Neural-network predictions for known or invented materials:

orthorhombic In2CuAgS4 [Pnn2] (evaluated at temperature T = 300 K) was studied in ML-r²SCAN+rVV10, where its phonon thermal conductivity equals 2.21 W m⁻¹ K⁻¹.

Within ML-r²SCAN+rVV10, monoclinic BiAg3Y2Se6 [P2_1/m] (evaluated at temperature T = 300 K) is found to have a phonon thermal conductivity of 0.63 W m⁻¹ K⁻¹.

Within ML-r²SCAN, BeF2 [Ibam] (at 300 K) is found to have a phonon thermal conductivity of 5.9 W m⁻¹ K⁻¹.

Within ML-r²SCAN, orthorhombic ZrGaAgSe4 [Imm2] (evaluated at temperature T = 300 K) is found to have a phonon thermal conductivity of 1.24 W m⁻¹ K⁻¹.

rhombohedral OsLi4H6 [R-3c] (evaluated at temperature T = 300 K) was studied in ML-r²SCAN, where its phonon thermal conductivity equals 3.61 W m⁻¹ K⁻¹.

TlHSO4 [P21/m] (at 300 K) was studied in ML-r²SCAN, where its phonon thermal conductivity equals 0.67 W m⁻¹ K⁻¹.

Within ML-r²SCAN, monoclinic Zn2TeS [P2] (evaluated at temperature T = 300 K) is found to have a phonon thermal conductivity of 10.7 W m⁻¹ K⁻¹.

Within ML-r²SCAN, trigonal CeAg2P2 [P-3m1] (evaluated at temperature T = 300 K) is found to have a phonon thermal conductivity of 3.16 W m⁻¹ K⁻¹.

Within ML-r²SCAN, orthorhombic trirubidium phosphate [Pnma] (evaluated at temperature T = 300 K) is found to have a phonon thermal conductivity of 0.66 W m⁻¹ K⁻¹.

orthorhombic Sn2BiYO7 [Imma] (evaluated at temperature T = 300 K) was studied in ML-r²SCAN, where its phonon thermal conductivity equals 2.29 W m⁻¹ K⁻¹.

rhombohedral SnSeO [R3] (evaluated at temperature T = 300 K) was studied in ML-r²SCAN+rVV10, where its phonon thermal conductivity equals 2.68 W m⁻¹ K⁻¹.

Within ML-r²SCAN+U, orthorhombic MoLaO3 [Pnma] (evaluated at temperature T = 300 K) is found to have a phonon thermal conductivity of 5.2 W m⁻¹ K⁻¹.

ZnNiMoO4 [Imma] (at 300 K) was studied in ML-r²SCAN+U, where its phonon thermal conductivity equals 17.3 W m⁻¹ K⁻¹.

hexagonal WZnN2 [P6_3mc] (evaluated at temperature T = 300 K) was studied in ML-r²SCAN, where its phonon thermal conductivity equals 26.7 W m⁻¹ K⁻¹.

Within ML-r²SCAN, tetragonal CuBa2TeO6 [I4/m] (evaluated at temperature T = 300 K) is found to have a phonon thermal conductivity of 2.75 W m⁻¹ K⁻¹.

Within ML-r²SCAN, orthorhombic strontium monoaluminate [Pnma] (evaluated at temperature T = 300 K) is found to have a phonon thermal conductivity of 10.1 W m⁻¹ K⁻¹.

orthorhombic Mo2S2O11 [Pnma] (evaluated at temperature T = 300 K) was studied in ML-r²SCAN, where its phonon thermal conductivity equals 1.51 W m⁻¹ K⁻¹.

LiIn4AuO8 [Cmmm] (at 300 K) was studied in ML-r²SCAN, where its phonon thermal conductivity equals 9.3 W m⁻¹ K⁻¹.

La3NSe3 [Pnma] (at 300 K) was studied in ML-r²SCAN, where its phonon thermal conductivity equals 1.53 W m⁻¹ K⁻¹.

tetragonal InIO4 [I4_1/a] (evaluated at temperature T = 300 K) was studied in ML-r²SCAN, where its phonon thermal conductivity equals 2.23 W m⁻¹ K⁻¹.

Within ML-r²SCAN+rVV10, orthorhombic MgYCsSe3 [Cmcm] (evaluated at temperature T = 300 K) is found to have a phonon thermal conductivity of 1.66 W m⁻¹ K⁻¹.

half-Heusler BiNiNd (evaluated at temperature T = 300 K) was studied in ML-r²SCAN+rVV10, where its phonon thermal conductivity equals 6.4 W m⁻¹ K⁻¹.

Ca2ScGaS5 [Cmc21] (at 300 K) was studied in ML-r²SCAN, where its phonon thermal conductivity equals 2.15 W m⁻¹ K⁻¹.

Within ML-r²SCAN, cubic FeMg2I6 [Fm-3m] (evaluated at temperature T = 300 K) is found to have a phonon thermal conductivity of 1.31 W m⁻¹ K⁻¹.

Within ML-r²SCAN+U, beta-MnTe2O5 (evaluated at temperature T = 300 K) is found to have a phonon thermal conductivity of 1.84 W m⁻¹ K⁻¹.

Within ML-r²SCAN, monoclinic GaNiDy3S7 [P2_1] (evaluated at temperature T = 300 K) is found to have a phonon thermal conductivity of 1.59 W m⁻¹ K⁻¹.

Within ML-r²SCAN, monoclinic CrAs3O9 [Cc] (evaluated at temperature T = 300 K) is found to have a phonon thermal conductivity of 2.30 W m⁻¹ K⁻¹.

Within ML-r²SCAN, monoclinic RuLi2Cs2O4 [C2/m] (evaluated at temperature T = 300 K) is found to have a phonon thermal conductivity of 2.62 W m⁻¹ K⁻¹.

monoclinic Al2Mg5Ca2P6 [C2/m] (evaluated at temperature T = 300 K) was studied in ML-r²SCAN, where its phonon thermal conductivity equals 3.6 W m⁻¹ K⁻¹.

Within ML-r²SCAN+rVV10, tetragonal Sr3BaS4 [P4/mmm] (evaluated at temperature T = 300 K) is found to have a phonon thermal conductivity of 6.6 W m⁻¹ K⁻¹.

tetragonal Ni2BaO4 [I4_1/a] (evaluated at temperature T = 300 K) was studied in ML-r²SCAN+U, where its phonon thermal conductivity equals 4.2 W m⁻¹ K⁻¹.

trigonal CrCsPH [P3m1] (evaluated at temperature T = 300 K) was studied in ML-r²SCAN, where its phonon thermal conductivity equals 6.2 W m⁻¹ K⁻¹.